* Rb2Li4Ti2Pt4O15 [R3m]: ML-r2SCAN meta-GGA Young's modulus 114 GPa
* hexagonal Ni9LaAs5 [P-6m2]: ML-r2SCAN meta-GGA highest plasma frequency 3.3 eV